La8Sb3PTe4 in R-3m, #166, (10-17)-oriented surface; ML-RPBE; E_ads of OOH (RPBE): 2.07 eV
Zn4Ca6Ba in P-6m2, #187, (10-10)-oriented surface; ML-RPBE; O adsorption energy (RPBE): -2.57 eV